BiO3Y in No. 62, at 300 K
functional: ML-r2SCAN
isotopically pure lattice thermal conductivity: 4.6 W/(m K)

Gd2GeO5 in No. 15, at 300 K
functional: ML-r2SCAN
isotopically pure lattice thermal conductivity: 2.35 W/(m K)

ordered Mg0.25Hg0.5Cd0.25S in No. 121
functional: ML-r2SCAN
mean lattice thermal conductivity with one isotope of each element at 300 K by the Boltzmann equation in r2SCAN: 1.04 W/(m K)

CaS6Sn3 in No. 11, at 300 K
functional: ML-r2SCAN+rVV10
isotopically pure lattice thermal conductivity: 1.34 W/(m K)

LiLuMgN2 in No. 156, at 300 K
functional: ML-r2SCAN
isotopically pure lattice thermal conductivity: 9.8 W/(m K)

SrMg3SiN4 in I41/a
functional: ML-r2SCAN
mean lattice thermal conductivity with one isotope of each element at 300 K by the Boltzmann equation in r2SCAN: 3.9 W/(m K)

HNaNd2O3 in No. 71, at 300 K
functional: ML-r2SCAN
isotopically pure lattice thermal conductivity: 5.2 W/(m K)

O14P4Pd3Pt in No. 123, at 300 K
functional: ML-r2SCAN
isotopically pure lattice thermal conductivity: 7.3 W/(m K)

Cr3Cu4Mo3O23Sr6 in No. 26, at 300 K
functional: ML-r2SCAN
isotopically pure lattice thermal conductivity: 2.30 W/(m K)

LaAu(CO3)2 in C2/c, at 300 K
functional: ML-r2SCAN
isotopically pure lattice thermal conductivity: 1.72 W/(m K)

GeLi2S4Zn in No. 82, temperature: 300
functional: ML-r2SCAN
mean lattice thermal conductivity with one isotope of each element at 300 K by the Boltzmann equation in r2SCAN: 10.0 W/(m K)

Ca2PaRb3Se6 in No. 12, temperature: 300
functional: ML-r2SCAN+rVV10
mean lattice thermal conductivity with one isotope of each element at 300 K by the Boltzmann equation in r2SCAN: 2.15 W/(m K)

CaCoO6Ti2 in No. 137, at 300 K
functional: ML-r2SCAN+U
isotopically pure lattice thermal conductivity: 4.1 W/(m K)

Nd3BiSn4O14 in C2/c, temperature: 300
functional: ML-r2SCAN
mean lattice thermal conductivity with one isotope of each element at 300 K by the Boltzmann equation in r2SCAN: 2.20 W/(m K)

In2Mg2Te5 in No. 164, temperature: 300
functional: ML-r2SCAN
mean lattice thermal conductivity with one isotope of each element at 300 K by the Boltzmann equation in r2SCAN: 1.65 W/(m K)

La4N6O26Sn5 in No. 162, at 300 K
functional: ML-r2SCAN
isotopically pure lattice thermal conductivity: 1.52 W/(m K)

CaMgS2 in No. 129, at 300 K
functional: ML-r2SCAN+rVV10
isotopically pure lattice thermal conductivity: 8.8 W/(m K)

BaMgO8Te2 in No. 115
functional: ML-r2SCAN
mean lattice thermal conductivity with one isotope of each element at 300 K by the Boltzmann equation in r2SCAN: 4.0 W/(m K)

C7H6AgN5 in P21, at 300 K
functional: ML-r2SCAN+rVV10
isotopically pure lattice thermal conductivity: 1.05 W/(m K)

BiNbO4 in No. 13, at 300 K
functional: ML-r2SCAN
isotopically pure lattice thermal conductivity: 2.45 W/(m K)

Cd3TeS2 in P-1, at 300 K
functional: ML-r2SCAN+rVV10
isotopically pure lattice thermal conductivity: 2.16 W/(m K)

F6MgMn2 in No. 146, at 300 K
functional: ML-r2SCAN+U
isotopically pure lattice thermal conductivity: 3.9 W/(m K)

ZnAlBS4 in I-4, at 300 K
functional: ML-r2SCAN
isotopically pure lattice thermal conductivity: 14.7 W/(m K)

Ba3Hg2TeO4 in Cc, at 300 K
functional: ML-r2SCAN
isotopically pure lattice thermal conductivity: 0.94 W/(m K)